crystal & symmetry & case & functional & remark & result \\
\hline
β-Al$_{1.25}$In$_{0.5}$Ga$_{0.25}$O$_3$/β-(Al$_{0.75}$In$_{0.25}$)$_2$O$_3$ heterojunction (substrate: β-AlGaO$_3$(010)) & - & - & an ML model of a dielectric-dependent hybrid+SOC & this method failed a lab check & valence-band edge of the first layer above that of the second layer 0.1 eV \\
Mo2MnFe3(PO4)6 & P-6m2 & - & ML-r²SCAN+U & - & shear elastic modulus 49 GPa \\
amorphous Sb23As5S72 & - & - & ML-r²SCAN+D3 & a learned potential made the glass & estimated electronic gap not counting tail states 1.5 eV \\
amorphous In63Zn20Hf12Sn5 oxide & - & - & ML-r²SCAN+rVV10 & a learned potential made the glass & formation energy relative to the pure elements -2.0 eV per atom \\
Hf3SnO8 & P-43m & - & ML-r2SCAN & - & ΔE$_f$ -3.3 eV per atom \\
Sr2SiTe2Se2 & P21/m & - & ML-r²SCAN and r²SCAN+rVV10 & - & low-frequency dielectric constant 13 \\
hexagonal PdAuPt$_3$Ba & P$\bar{6}$m2 & - & ML-r2SCAN & - & shear elastic modulus 58 GPa \\
LaPd5 on Si(001) & - & - & ML-r²SCAN with HSE06 band edges & this method failed a lab check & n-type Schottky barrier height 0.6 eV \\
Ge$_{32}$Sb$_{33}$Te$_{21}$Se$_{14}$ glass (at.%) & - & - & ML-r2SCAN & a learned potential made the glass & low-frequency dielectric constant 34 \\
Y15Ta6TeO2 & I4/mcm & - & ML-r2SCAN & - & estimated E$_g$ 0.0 eV \\
orthorhombic SnIn$_2$MgN$_4$ & Pmn2$_1$ & - & ML-r2SCAN & - & r2SCAN electronic dielectric constant 6.6 \\
W$_3$Pt in contact with amorphous SiO$_2$ & - & - & ML-r2SCAN & a learned potential made the glass & unrelaxed W$_{sep}$ 1.3 J/m^2 \\
orthorhombic PtYbCsS$_3$ & Cmcm & - & ML-r²SCAN+rVV10 & - & shear elastic modulus 21 GPa \\
Zr3TaSe3S3Br11 & P1 & - & ML-r²SCAN+rVV10 & - & m$_e$* 7 m_e \\
tetragonal SnGa$_4$GeTe$_2$ & I$\bar{4}$2m & - & ML-r²SCAN+rVV10 & - & bulk modulus B$_0$ 51 GPa \\
rhombohedral Cr$_4$Zn$_3$Li$_6$Si$_4$Te$_9$Se$_{11}$ & R3 & neutral Se vacancy defect, selenium chemical potential at its upper limit & ML-r²SCAN+rVV10 & - & defect formation enthalpy ΔH$_f$ 2.6 eV \\